Approximate values: calculated results with some random noise added.

Estimated dopant energy at the interface relative to that in bulk GaP for interfacial O_i in GaP/Si(001) (0.84×10¹⁴ per cm²) (approximate r2SCAN meta-GGA): about -1.6 eV.
Using approximate r²SCAN+rVV10 with HSE06 band edges, we find that the electron barrier from the bottom layer into the top layer for monolayer HfSSe stacked on monolayer SnS is -1.2 eV.
Question: For As on N's site next to interstitial N in wurtzite GaN (P63mc), what is the pair binding energy for neutral defects (positive = bound) in approximate HSE06 hybrid DFT? Answer: about -0.29 eV.
For a system consisting of the C_O–Ba_Hf center in baddeleyite-type HfO2 (remark: Ba_Hf–C_O(-2) has rearranged away from the named sites; the host may rearrange around Ba_Hf–C_O(-2)), the approximate HSE06 hybrid DFT metastable (-1/-2) charge transition level below the CBM is about 2.78 eV.
Next is the Al_Y–Al_Y center in cubic Y2O3 (Ia-3), where approximate HSE06 hybrid DFT puts the acceptor ionization energy (0/-1) at 5.15 eV.
Next is a C_B center in c-BN, where approximate r2SCAN meta-GGA puts the metastable (+1/0) charge transition level above the VBM at 4.79 eV.
Our approximate r2SCAN meta-GGA estimate of the segregation energy from bulk Si for the Si0.75Ge0.25/Si(001) heterojunction with S on an interfacial Ge or Si site (0.84×10¹⁴ per cm²) (remark: the alloy is an ordered stand-in) is about -0.05 eV.
System: H interstitial migration in wurtzite BeO (P6_3mc, 1+ charge state); functional: approximate r2SCAN meta-GGA; upper bound for the barrier height of long-range 3-D migration: about 0.94 eV.
The approximate r²SCAN+rVV10 functional places the work of interfacial separation for Ibam Ti6Ge5(010) on Pm-3m SrMnO3(110) (remark: this method failed a lab check: work of separation) at about 4.5 J m⁻².
If you need the ΦBp for the orthorhombic Zr2Se(010)/hexagonal MoTe2(0001) contact (remark: this method failed a lab check: a barrier's change between two metals on one substrate), approximate r²SCAN+rVV10 with HSE06 band edges gives about 0.78 eV.
The value we adopt for the approximate HSE06 hybrid DFT pair binding energy for neutral defects (positive = bound) of the V_In–Mg_In center in zincblende InP (remark: Mg_In–v_In(0) can rearrange into a lower defect; the host may rearrange around Mg_In–v_In(0); Mg_In–v_In can rearrange into a lower defect; v_In(0) can rearrange into a lower defect; the host may rearrange around v_In(0); v_In can rearrange into a lower defect) is 1.7 eV.
For the (-1/-2) charge transition level above the VBM for the Ti_Mo–N_S center in 2H-MoS2, the approximate HSE06 hybrid DFT value is about 0.28 eV.
Note on As- or P-site O at the In0.5Ga0.5P-on-GaAs(001) interface (1.56×10¹⁴ per cm²): dopant energy at the interface relative to that in bulk GaAs with approximate r2SCAN meta-GGA is -0.63 eV.
Turning to the Al impurity in Au at T = 700 K, the approximate r2SCAN meta-GGA grain boundary segregation energy for the lowest-energy site amounts to -0.37 eV.
The metastable (+2/+1) charge transition level above the VBM obtained with approximate r2SCAN meta-GGA for the Zn_Ga–C_O center in monoclinic Ga2O3 is about 2.2 eV.
Using approximate HSE06 + spin-orbit coupling, we find that the hole barrier from the first layer into the second layer for Al0.8125Ga0.1875As/In0.0625Ga0.9375As0.0625P0.9375 on GaAs(001) is -0.02 eV.
